Formula; Symmetry; System; Theory; Remark; Result
Pd6Si5Sb(100) slab; C2, monoclinic; -; ML-RPBE; -; adsorption energy of C by RPBE 3.52 eV
vanadium rhenium hydride (V2Re3H); I-4m2, tetragonal; (107) surface plane; ML-DFT-r2SCAN; -; surface energy 3.09 J/m²
Sc5HfN5; R3m; -; ML-DFT-r2SCAN; -; predicted band gap 0.00 eV
melt-quenched amorphous Co43Fe29B28; -; -; ML-DFT-r2SCAN; a learned potential made the glass; formation energy -0.02 eV/atom